Estimates, from a fitted model

Each compound, then its ML-estimated shear modulus [GPa]
Te0.8Mo7.2O23 | 32
potassium calcium fluoride | 28
KGaC2O6 | 33
Sc6Ga5 | 47
MgRuO3 | 73
CrSnO4 (space group P42/mnm) | 100
Zr0.94Hf0.06C0.964 (space group Fm-3m) | 170
HoFeMo | 43
GdV | 28
V0.54Mo0.46O2 | 90
Zr4Sb7.87Sn4.13 | 39
SiTa2Tl | 66
Si0.95Sn0.05Se2 | 7.9
Al6P | 40
Sm2BaAl2Se7 (space group I4/mmm) | 25
Ag0.4Tl1.6AsS2 (space group Pc) | 11
Eu2Yb2SrO7 | 64
Ti2SnC0.92Se0.08 | 90
Cs2.75Na0.25Fe2F9 | 14
Ni2CS4 | 25
Ba0.42Ni4Sn4.6Sb7.4 | 43
Ti4Cu6Ir | 61
Na1.3Li0.7O (space group Fm-3m) | 38
Al0.784Ni0.016Co6.32W0.88 | 100
Pd2AlB2 | 73
MnB0.75Si0.25 | 140
HfSiV | 80
Cs3K2Cd2Fe2F15 | 22
Dy2BaAl2O7 | 100
NiPd3Au3 | 45
manganese disilicide | 120
RbBr0.9Cl0.1 | 6.6